Rough figures, taken from calculations and perturbed at random

- polar orthorhombic HfO2 (Pca2_1), N–Ta complex (N(O)–Ta(Hf)): approximate HSE06 hybrid DFT association energy (N(O) (q = -1) + Ta(Hf) (q = 0) ⇌ (N(O)-Ta(Hf)) (q = -1), positive = bound) 0.12 eV